Properties predicted by machine learning for real and hypothetical materials (not first-principles results):

According to ML-r2SCAN+rVV10 with HSE06 band edges, a Cu (001)/InTaO$_{4}$ (−111) stack has an electron injection barrier of 1.97 eV.
At the ML-DFT (r2SCAN) level, a crystalline IrW gate electrode on a-HfSiO$_{4}$, with 7 O/nm² at the interface (remark: a learned potential made the glass; this method failed a lab check) shows an effective work function (EWF) of 5.73 eV.
At the ML-r2SCAN+rVV10 level, Fm-3m TiC(100) on Fm-3m TiN(100), fit 2 (remark: this method failed a lab check) shows a work of separation (WoS) of 2.54 J m-2.
At the ML-r2SCAN+rVV10 level, LiBeBi (P6$_{3}$mc) shows an estimated energy gap of 0.84 eV.
At the ML-hybrid DFT (HSE06) level, RaYZnTe$_{3}$ (Pnma) shows an estimated energy gap of 0.00 eV.
At the ML-r2SCAN with HSE06 band edges level, the YH$_{2}$/GaN (000-1) interface (remark: this method failed a lab check) shows an electron injection barrier of 0.60 eV.
According to ML-DFT (r2SCAN), a single Ag ↔ Sc site swap in LiScAg$_{2}$ (Fm-3m) (charge: 0) has an antisite pair formation energy (nearby sites) of 1.01 eV.
At the ML-RPBE level, the (0001) facet of Ca$_{4}$Bi$_{2}$O$_{9}$ (P6$_{3}$/m) shows an adsorption energy of atomic hydrogen at the GGA-RPBE level of -1.22 eV.